crystal & symmetry & functional & widest phonon gap [cm-1] \\
\hline
monoclinic V5Mn6Te3O24 & #12 & ML-r2SCAN+U & 99 \\
CsHg2Cl5 & P21/m & ML-r2SCAN+rVV10 & 82 \\
orthorhombic VSnO4 & #31 & ML-r2SCAN+U & 5 \\
orthorhombic GaO2 & #61 & ML-r²SCAN & 118 \\